Surrogate-model predictions

| compound | theory | remark | interfacial work of separation [J m⁻²] |
|---|---|---|---|
| Im-3m Mo (110) on I41/amd HfSiO4 (101) | ML-r2SCAN+rVV10 | this method failed a lab check: work of separation | 2.07 |
| P6/mmm TaB2 (0001) on Pnma PdSi (101) | ML-r2SCAN+rVV10 | - | 4.04 |